Learned estimates of DFT results for known or invented materials.

We ran ML-r2SCAN on barium in ruthenium at 800 K and found that its free energy of grain boundary segregation is -1.89 eV. When B6H10CuSb2O6Se (P-1) is calculated with ML-r2SCAN+rVV10, the effective mass of electrons is 2.04 mₑ. When Pa6ZnS16 (P-1) is calculated with ML-r2SCAN, the effective mass of electrons is 11.5 mₑ. We ran ML-HSE06 on SrTb₂CoO₅ (Immm) (remark: 4f levels left out) and found that its estimated VBM–CBM gap is 3.13 eV. When Si–Ca–Zr–B–O–N glass (21 at.% Si, 7.8 at.% Ca, 6.2 at.% Zr, 3.9 at.% B, 47 at.% O and 14 at.% N) is calculated with ML-r2SCAN with HSE06's shift (remark: a learned potential made the glass; this method failed a lab check), the estimated Tauc gap energy E_T is 4.45 eV. We ran ML-HSE06 with spin–orbit coupling on the interface of In₀.₁₂₅Al₀.₀₆₂₅Ga₀.₈₁₂₅As with Hg₀.₀₆₂₅Cd₀.₈₁₂₅Mg₀.₁₂₅S₀.₈₁₂₅Se₀.₁₈₇₅ on a (001) GaAs substrate (remark: this method failed a lab check) and found that its electron barrier from In₀.₁₂₅Al₀.₀₆₂₅Ga₀.₈₁₂₅As into Hg₀.₀₆₂₅Cd₀.₈₁₂₅Mg₀.₁₂₅S₀.₈₁₂₅Se₀.₁₈₇₅ is -0.48 eV. We ran ML-r2SCAN+rVV10 on Pb–Ti–Nb–O glass (28.9 at.% Pb, 10.6 at.% Ti, 3 at.% Nb and 57.5 at.% O) (remark: a learned potential made the glass) and found that its E-modulus is 38.8 GPa. We ran ML-HSE06 on Co₂S₂O₇ (P2₁/c) and found that its electronic dielectric constant is 3.10. When a NiRh₂Se₂(100) slab (Ibam) is calculated with ML-RPBE, the CH₃ adsorption energy (RPBE) is 1.04 eV. When Sr₁₆Ga₂₀Si₂₁Sb₃ (P-6m2) is calculated with ML-r2SCAN, the estimated VBM–CBM gap is 0.00 eV. When MnCrF₄ (P2₁/c) (at T = 300 K) is calculated with ML-r2SCAN+U, the lattice thermal conductivity without isotope scattering is 3.9 W/mK. We ran ML-r2SCAN with HSE06 band edges on the Ge(110)–NbZn₃ interface (remark: this method failed a lab check) and found that its Schottky barrier height for electrons is 0.51 eV. We ran ML-r2SCAN+rVV10 on Tl₃USn₂S₆ (C2/m) and found that its m_h* is 0.89 mₑ. We ran ML-HSE06 with spin–orbit coupling on the interface of Ge with AlSb₀.₁₈₇₅As₀.₈₁₂₅ on a (001) GaAs₀.₈₁₂₅P₀.₁₈₇₅ substrate (remark: this method failed a lab check) and found that its hole barrier from Ge into AlAs₀.₈₁₂₅Sb₀.₁₈₇₅ is 0.85 eV. We ran ML-r2SCAN on TbIn₃S₆ (P2₁/m) and found that its effective mass of electrons is 0.32 mₑ. We ran ML-r2SCAN on a Mo₁₁Al₄(10-1) slab (P2/m) and found that its surface energy is 2.75 J m⁻². When Ni₄Sn₃Sb₉ (Cm) is calculated with ML-r2SCAN, the estimated VBM–CBM gap is 0.00 eV. We ran ML-r2SCAN on Lu₄Zr₈Nb₃C₁₅ (C2) and found that its bulk modulus B_0 is 214 GPa. When BaAgPtS₂ (Pnma) is calculated with ML-r2SCAN, the estimated VBM–CBM gap is 0.00 eV. We ran ML-r2SCAN+rVV10 on C₇H₁₄CdN₂O₁₁P₂ (P-1) and found that its shear modulus of elasticity is 12.0 GPa. When RbKW₂O₆ (Fm-3m) is calculated with ML-HSE06, the estimated VBM–CBM gap is 0.00 eV. We ran ML-r2SCAN+rVV10 on P-31m PbSb2O6(10-12) on P31c Ge3N4(10-10), fit 2 (remark: this method failed a lab check) and found that its work of separation per unit area is 1.90 J m⁻². When a film of Cmcm ZrSi₂(001) on F-43m GaAs(100) is calculated with ML-r2SCAN+rVV10 with HSE06 band edges (remark: this method failed a lab check), the Schottky barrier height for electrons is 0.96 eV. When a TlMgVO₄(010) slab (Cmcm) is calculated with an ML model of the study of adsorption in HSE06+D4 (starting from r2SCAN's structures), the H₂O adsorption energy (HSE06+D4) is -0.73 eV. We ran ML-r2SCAN on Ca₆CuSb₂ (P-62m) and found that its free-carrier plasma frequency is 1.56 eV. We ran ML-r2SCAN+rVV10 on NaSbSe₂ (R-3m) and found that its ε_s is 99. We ran ML-r2SCAN+rVV10 on P6₃/mmc Li₃P(10-10) deposited on P6₃/mmc WSe₂(0001) (remark: this method failed a lab check) and found that its work of separation per unit area is 0.33 J m⁻². When the interface of In₀.₃₁₂₅Ga₀.₆₈₇₅As₀.₂₅Sb₀.₇₅ with CdTe₀.₂₅S₀.₇₅ on a (001) InAs substrate is calculated with ML-HSE06 with spin–orbit coupling (remark: this method failed a lab check), the hole barrier from In₀.₃₁₂₅Ga₀.₆₈₇₅As₀.₂₅Sb₀.₇₅ into CdS₀.₇₅Te₀.₂₅ is 1.22 eV. We ran ML-r2SCAN+U+rVV10 on Mn₂PdO₆ (C2/m) and found that its ΔH_f is -1.33 eV/atom. When Al–Y–Ca–O glass (25.4 at.% Al, 11 at.% Y, 4.5 at.% Ca and 59.1 at.% O) is calculated with ML-r2SCAN+rVV10 (remark: a learned potential made the glass), the formation energy is -3.42 eV/atom. When Cs₃Ti₂ON₃ (Cm) is calculated with ML-r2SCAN, the bulk modulus B_0 is 44.7 GPa. When a-SiO₂ with a PbTa metal gate is calculated with ML-r2SCAN (remark: a learned potential made the glass; this method failed a lab check), the effective workfunction Φ_eff is 4.12 eV.